Estimates, from a fitted model

For each compound: ML-estimated E_g [eV]; ML-estimated volume per atom [Å³/atom]; ML-estimated thermal conductivity κ [W/(m K)]
Rb3Y4Ge3Au3Se15, 1.83, 27.2, 0.57
Ge5PdSe8, 1.37, 24.7, 1.33
AgSb0.98Bi0.02Se2, 0.63, 24.4, 0.53
CeTl2As2S7, 1.85, 25.8, 0.65
Y8In2S15, 2.34, 23.3, 1.61
Ba2MgCrO6, 1.57, 13.25, 3.30
Cd0.98Ba0.02Te, 1.56, 33.5, 3.11
ScF2.4Cl0.6, 7.04, 17.95, 5.8
Pr0.75La1.25CoIrO6, 0.28, 12.49, 2.26
BaV4Sb2O12 [I4/m], 1.32, 13.48, 1.53
HoMn0.8Cd0.2O3, 1.57, 11.73, 2.34
Li3GaP2, 2.23, 16.35, 6.1
P2N, 1.14, 14.97, 33.4
BiSbTe2.88O0.12, 0.20, 31.9, 0.91
Ba3SnIn2Te8 [Pnma], 0.92, 36.6, 0.461
Sr2PWO6, 1.71, 13.52, 2.71
NdZn2SbN4, 1.87, 13.81, 6.0
KSbHgSe3, 1.70, 29.6, 0.460
Cu3NbS3.94Se0.06, 2.57, 20.4, 3.84
FeBi3SeO9, 2.38, 14.22, 1.47
Ba0.25Ca0.75O, 5.49, 15.69, 4.42
La0.594Sn0.396Zn1.16Cu1.72O4, 1.88, 13.00, 1.87
Hg5Ga0.85Al0.15InSe8, 1.06, 27.1, 0.59
NaCdAuS2, 2.34, 22.8, 1.02